Estimated by a model fitted to DFT

When Rh(001) bonded to niobium monoxide-structured NbO(110) is calculated with surrogate r2SCAN+rVV10 (remark: this method has passed no lab check, and failed one on pairs that react), the work of separation W_sep is 4.06 J/m².
We ran surrogate r2SCAN+rVV10 on cubic LuRh2(100) on a chalcopyrite CaGeN2(110) substrate (remark: this method failed a lab check: work of separation) and found that its work of separation W_sep is 2.78 J/m².